(NH4)2ThW6(Sn2)6(Sn6)Sn2Br14 (R-3) was studied in ML-HSE06+D3, where its estimated band gap equals 1.22 eV.

Within ML-r2SCAN with HSE06 band edges, Al on In's site in CuInO2 (R-3m) (in the growth that favours it most) (remark: further charges may be stable) is found to have a formation energy with Fermi level in mid gap of 0.55 eV.

Within ML-r2SCAN+rVV10, SiAs2S5 (Pnnn, orthorhombic) is found to have a hole mass of 1.42 m_e.

the Pd2B/ZnTe(110) interface was studied in ML-r2SCAN with HSE06 band edges (remark: this method failed a lab check), where its electron barrier equals 1.13 eV.